Estimates for ideal, clean interfaces

We ran ML-r2SCAN+rVV10 on a film of Pb2OClF(010) on LaYO3(100) and found that its work of separation is 0.62 J/m². When a film of Co2AlSi2(01-11) on AlGaN2(010) [wurtzite (10-10)] is calculated with ML-r2SCAN+rVV10 (remark: this method failed a lab check: work of separation), the work of separation is 2.05 J/m².